# ML estimates for materials that may not exist (not first-principles results)

Sn₂₄W₁₇Se₅₉ glass (at.%) was studied in ML-r²SCAN (remark: a learned potential made the glass), where its static dielectric constant equals 19.6.
Br substituting for O in Rh₂O₃ [I2₁3] (growth conditions giving the lowest defect formation energy) was studied in ML-r2SCAN with HSE06 band edges (remark: further charges may be stable), where its formation energy with Fermi level in mid gap equals 2.53 eV.
Within ML-GW (G0W0 from r2SCAN), CaTi4(SbO4)6 [R-3] is found to have a predicted band gap of 4.78 eV.
Within ML-r²SCAN, LuCoC [P4/mmm] is found to have a formation energy of -0.36 eV/atom.
H at an interstitial site in LaBiO₂I₂ [Pmma] was studied in ML-DD-RSH-CAM (remark: further charges may be stable), where its transition level above valence band (+1/0) equals 2.79 eV.
Within ML-r2SCAN+rVV10 with HSE06 band edges, single-layer SnO in contact with Sb (01-12) (remark: this method failed a lab check) is found to have an electron barrier of 1.90 eV.
the MnSc₂Se₄(331) surface [Fd-3m] was studied in ML-r2SCAN+D4, where its ionization energy equals 5.44 eV.
Within ML-r2SCAN+rVV10, a dilute Pd impurity in Sb [R-3m] is found to have a heat of solution from its element of 0.13 eV.
Na₂MgGe₃O₈ [P2₁] was studied in ML-HSE, where its static dielectric constant equals 7.0.
MnFe(CO₃)₂ [P-1] was studied in ML-r2SCAN+U and HSE06, where its electronic permittivity equals 3.15.
Within ML-HSE, H₂₆C₂₈BrClO₅ [P-1] is found to have a predicted band gap of 3.62 eV.
Within ML-HSE06 + SOC, the InAsP (P fraction 0.5625)/AlAsP (P fraction 0.1875) heterojunction grown on AlP₀.₃₁₂₅Sb₀.₆₈₇₅(001) (remark: this method failed a lab check) is found to have an electron barrier from the first layer into the second of 0.43 eV.